ScZn–AlGaAs$_{2}$(001) interface / ML-r2SCAN with HSE06 band edges (remark: this method failed a lab check) / barrier height Φ$_{Bn}$: 0.60 eV
ScSi on N-terminated diamond(001) / ML-r2SCAN with HSE06 band edges (remark: this method failed a lab check) / barrier height Φ$_{Bn}$: 3.37 eV
VIr on InGaAs2(001) / ML-r2SCAN with HSE06 band edges (remark: this method failed a lab check) / barrier height Φ$_{Bn}$: -0.03 eV
RhGe–AlN(0001) interface / ML-r2SCAN with HSE06 band edges (remark: this method failed a lab check) / barrier height Φ$_{Bn}$: 2.58 eV